We used a machine-learned model to estimate what the named method would give for every value below; these are not calculations or measurements. Some random noise has been added.

This section concerns the Ag interstitial at the interface that SiGe(110) forms with Sb (arsenic type) (remark: an idealized interface), whose minimum segregation energy (interface minus semiconductor interior, at the most favourable site) in estimated r2SCAN is -2.6 eV.
Note on the CuPd(110)/VN(001) (rock salt structure) boundary decorated with O at 0.42 monolayer coverage (remark: not checked against measurements): work of separation (relaxed, with the impurity staying on whichever surface gives the lower energy) with estimated r2SCAN is 0.6 J/m2.
Method: estimated HSE06; property: attachment energy (one extra neutral interstitial joining a neutral cluster, positive if bound); structure: the complex formed when one Nb atom in an interstitial position joins a cluster of two Be substituted next to a vacancy in Ge; value: 2.9 eV.
We report the estimated HSE06 neutral-pair binding energy for an extra Zn atom between lattice sites adjacent to one W atom in an interstitial position in anatase TiO2 as about -0.27 eV.
Based on estimated r2SCAN, the interface segregation energy (lowest-energy interface site minus semiconductor bulk site) for one Se atom in place of a host Si atom in the interfacial region of Pb/Si(110) (remark: an idealized interface) is estimated at -2.75 eV.
The entry for the Zn interstitial at an interface site in the Y3Si5 (AlB2 type with ordered vacancies)/SiGe(001) stack (remark: an idealized interface) records the estimated r2SCAN segregation energy (negative when the best interface site is more stable than a site inside the semiconductor) as about -2.6 eV.
Question: For Cu(001) bonded to TaN-ended Ta2N(-12-11) (ε-Fe2N structure) with H at a coverage of 1/3 ML in between (remark: not checked against measurements), what is the relaxed adhesion energy (work per area to split the interface, minimized over which surface keeps the impurity) in estimated r2SCAN? Answer: 2.3 J/m2.
For a film of NiAl(110) on Co2Si-type Ni2Si(210) with Cl at an areal density of 8.1 nm^-2 at the interface (remark: this method has passed no lab check, and failed one on pairs that react), estimated r2SCAN+rVV10 gives the work of separation after relaxation as 0.65 J/m².
In this work, the interfacial work of separation (both surfaces relaxed, impurity retained by the one that binds it more strongly) for the Bi(0001)/fluorite-type CoSi2(110) junction incorporating F at 2.29 monolayer coverage (remark: this method has passed no lab check, and failed one on pairs that react) at the estimated r2SCAN+rVV10 level is 0.35 J/m².
The short answer is that the estimated r2SCAN relaxed adhesion energy (work per area to split the interface, minimized over which surface keeps the impurity) for the W(110)/B-ended aluminium diboride-type HfB2(0001) junction incorporating B at a coverage of 0.83 ML (remark: not checked against measurements) is about 3.3 J/m2.
The estimated r2SCAN functional places the segregation energy (best interface site versus semiconductor bulk, negative values favour pile-up) for a single Pt interstitial at the boundary between SiGe(001) and a film of amorphous Ti0.6Zn0.4O1.6 (remark: an idealized interface; a learned potential made the glass) at -0.33 eV.
Estimated HSE06 | the nearest-neighbour configuration of the Li adatom and one Fe atom adsorbed on the sheet in monolayer MoTe2 | binding energy (drop in energy from two distant neutral defects to one neutral pair) | 1.1 eV
